# Surrogate-model predictions for materials that may not exist (not simulated directly)

Calculations on a-S-As-Ga-Si-Se (22 at.% As, 20 at.% Ga, 11 at.% Si and 3 at.% Se, balance S) with ML-HSE06 hybrid DFT (remark: a learned potential made the glass) yield an estimated gap without tail states of 2.5 eV.

With ML-r2SCAN meta-GGA, we obtain for amorphous As86Mg14 oxide (remark: a learned potential made the glass) an estimated gap with tail states of 3.2 eV.

With ML-r²SCAN+D3, we obtain for a-S-As-Sb (27 at.% As and 7 at.% Sb, balance S) (remark: a learned potential made the glass) an estimated gap without tail states of 2.0 eV.

Calculations on a-Ge14.2Ti11.8Ta8.7O49N16.3 with ML-HSE06 hybrid DFT (remark: a learned potential made the glass) yield an estimated gap with tail states of 3.2 eV.

Calculations on a-Te-Sb-As (36 at.% Sb and 15 at.% As, balance Te) with ML-r²SCAN+D3 (remark: a learned potential made the glass) yield an estimated gap without tail states of 1.0 eV.

Calculations on amorphous magnesium strontium aluminum oxide (Mg0.75Sr0.17Al0.08O1.04) with ML-r2SCAN meta-GGA (remark: a learned potential made the glass) yield an estimated gap with tail states of 3.4 eV.

Calculations on a-Ge-Se-S-Si-As (26 at.% Se, 21 at.% S, 19 at.% Si and 4 at.% As, balance Ge) with ML-r²SCAN+D3 (remark: a learned potential made the glass) yield an estimated gap without tail states of 1.6 eV.

Calculations on amorphous silicon strontium niobium oxide (Si0.48Sr0.38Nb0.14O1.69) with ML-HSE06 hybrid DFT (remark: a learned potential made the glass) yield an estimated gap with tail states of 4.9 eV.

Calculations on a-As-Te-Sb-Se (26 at.% Te, 20 at.% Sb and 17 at.% Se, balance As) with ML-HSE06 hybrid DFT (remark: a learned potential made the glass) yield an estimated gap without tail states of 1.5 eV.

Calculations on amorphous silicon yttrium titanium oxide (Si0.61Y0.23Ti0.16O1.885) with ML-HSE06 hybrid DFT (remark: a learned potential made the glass) yield an estimated gap with tail states of 4.7 eV.

Calculations on amorphous Ge25Si12As12Se51 with ML-r²SCAN+D3 (remark: a learned potential made the glass) yield an estimated gap without tail states of 1.6 eV.

With ML-HSE06 hybrid DFT, we obtain for a-Si22.8Sr14.4Y5.1O38.1N19.6 (remark: a learned potential made the glass) an estimated gap with tail states of 4.0 eV.

With ML-r2SCAN meta-GGA, we obtain for amorphous yttrium titanium silicon oxide (Y0.49Ti0.39Si0.12O1.755) (remark: a learned potential made the glass) an estimated gap with tail states of 3.4 eV.

Calculations on amorphous Au61La30As9 oxide with ML-r2SCAN meta-GGA (remark: a learned potential made the glass) yield an estimated gap with tail states of 2.4 eV.

With ML-r²SCAN+D3, we obtain for a-Te-S-Ga-Si (26 at.% S, 18 at.% Ga and 7 at.% Si, balance Te) (remark: a learned potential made the glass) an estimated gap without tail states of 1.2 eV.

Calculations on amorphous Si70Y20Al10 oxynitride with 30% N with ML-HSE06 hybrid DFT (remark: a learned potential made the glass) yield an estimated gap with tail states of 4.6 eV.

Calculations on a-Te-Si-Ge-Se (17 at.% Si, 15 at.% Ge and 15 at.% Se, balance Te) with ML-r²SCAN+D3 (remark: a learned potential made the glass) yield an estimated gap without tail states of 1.2 eV.

Calculations on amorphous silicon lanthanum scandium oxide (Si0.75La0.19Sc0.06O1.875) with ML-r2SCAN meta-GGA (remark: a learned potential made the glass) yield an estimated gap with tail states of 4.5 eV.

Calculations on a-Te-Ge-Sb (44 at.% Ge and 6 at.% Sb, balance Te) with ML-r²SCAN+D3 (remark: a learned potential made the glass) yield an estimated gap without tail states of 1.0 eV.

With ML-HSE06 hybrid DFT, we obtain for amorphous Al63Si32Y5 oxide (remark: a learned potential made the glass) an estimated gap with tail states of 5.5 eV.

With ML-HSE06 hybrid DFT, we obtain for 63.6SiO<sub>2</sub>·13.6Sc<sub>2</sub>O<sub>3</sub>·22.7SrO glass (remark: a learned potential made the glass) an estimated gap with tail states of 5.6 eV.

Calculations on amorphous Si54Al39Mg7 oxide with ML-r2SCAN meta-GGA (remark: a learned potential made the glass) yield an estimated gap with tail states of 4.5 eV.

Calculations on amorphous silicon tantalum lanthanum oxide (Si0.36Ta0.37La0.27O2.05) with ML-HSE06 hybrid DFT (remark: a learned potential made the glass) yield an estimated gap with tail states of 5.2 eV.

Calculations on amorphous yttrium silicon scandium oxide (Y0.48Si0.41Sc0.11O1.705) with ML-r2SCAN meta-GGA (remark: a learned potential made the glass) yield an estimated gap with tail states of 4.5 eV.

Calculations on a-Se-Ge-Si (27 at.% Ge and 7 at.% Si, balance Se) with ML-r²SCAN+D3 (remark: a learned potential made the glass) yield an estimated gap without tail states of 1.7 eV.

With ML-r2SCAN meta-GGA, we obtain for a-Ta13.1Si12.4La10.9O42.6N21 (remark: a learned potential made the glass) an estimated gap with tail states of 2.8 eV.

With ML-HSE06 hybrid DFT, we obtain for a-Se-Ge-Sb-Sc (20 at.% Ge, 11 at.% Sb and 8 at.% Sc, balance Se) (remark: a learned potential made the glass) an estimated gap without tail states of 2.3 eV.

With ML-r²SCAN+D3, we obtain for a-S-Si-Ge (19 at.% Si and 15 at.% Ge, balance S) (remark: a learned potential made the glass) an estimated gap without tail states of 2.6 eV.

Calculations on a-Ge-Se-Ga (36 at.% Se and 14 at.% Ga, balance Ge) with ML-HSE06 hybrid DFT (remark: a learned potential made the glass) yield an estimated gap without tail states of 1.7 eV.

Calculations on amorphous Al70Si22Ti4V4 oxide with ML-r2SCAN meta-GGA (remark: a learned potential made the glass) yield an estimated gap with tail states of 3.1 eV.

With ML-r2SCAN meta-GGA, we obtain for a-Ga36.1Y6.9O42.2N14.8 (remark: a learned potential made the glass) an estimated gap with tail states of 2.6 eV.

With ML-r²SCAN+D3, we obtain for a-Se-As-Ga-Te-Ge (19 at.% As, 17 at.% Ga, 14 at.% Te and 8 at.% Ge, balance Se) (remark: a learned potential made the glass) an estimated gap without tail states of 1.5 eV.